Within ML-r²SCAN, the (111) surface of Ba4Pd3Ge20 [Pm-3n] is found to have a γ_surf of 0.68 J/m². the HfWO₅(001) surface [P2₁/c] was studied in ML-r²SCAN+rVV10, where its γ_surf equals 0.82 J/m². The (10-11) surface of Sc2Ru3Ge [P63/mmc] was studied in ML-r²SCAN, where its γ_surf equals 1.92 J/m². The (112) surface of SrCaZn8Si6 [P4/mmm] was studied in ML-r²SCAN, where its γ_surf equals 0.73 J/m². The (410) surface of Ti4Be3Cd21S32 [Fm-3m] was studied in ML-r²SCAN, where its γ_surf equals 0.49 J/m². Within ML-PBEsol, the triclinic Ni(VO₃)₂(111) surface is found to have a γ_surf of 0.62 J/m². Within ML-r²SCAN, the Fe₃WN(001) surface [I4/mmm] is found to have a γ_surf of 1.74 J/m². the La₃NiMoO₆S₃(110) surface [P4mm] was studied in ML-r²SCAN, where its γ_surf equals 0.75 J/m².